# Surrogate-model predictions for known or invented materials (not calculations)

With ML-HSE06 with spin–orbit coupling, we obtain for the MgS/In₀.₉₃₇₅Al₀.₀₆₂₅As₀.₅Sb₀.₅ heterojunction, strained to CdTe (001) (remark: this method failed a lab check) a hole barrier from the first layer into the second of -1.95 eV.
With ML-PBEsol, we obtain for Ti13Nb4Se4Ag15 (space group P-3m1) an estimated band gap of 0.00 eV.
Calculations on a-Si₂₅.₉P₄Sc₃.₃O₆₆.₈ with ML-r2SCAN with HSE06's shift (remark: a learned potential made the glass; this method failed a lab check) yield an estimated Tauc gap of 6.65 eV.
With ML-r2SCAN, we obtain for a neutral missing oxygen atom (VO) in rhombohedral Cs₂Zr(IO₃)₆ (space group R3̄) (O-rich) a formation energy of 1.64 eV.
With ML-r2SCAN, we obtain for a-Si₁₉.₃La₈Al₇.₇Sr₁.₅O₆₃.₆ (remark: a learned potential made the glass) a formation energy of -3.18 eV/atom.
Calculations on rhombohedral Co₂Cu₂Ag₂Pd₃O₉ (space group R3̄m) with ML-r2SCAN+U yield a static dielectric constant of 11.6.
With ML-r2SCAN, we obtain for BaIr deposited on Al₂O₃, with 2 interfacial O atoms per nm² (remark: a learned potential made the glass) a unrelaxed work of separation of 1.91 J/m².
With ML-HSE06, on the structure from r2SCAN+U, we obtain for orthorhombic CsYF₄ (space group Cmcm) an electronic permittivity in HSE06 of 2.03.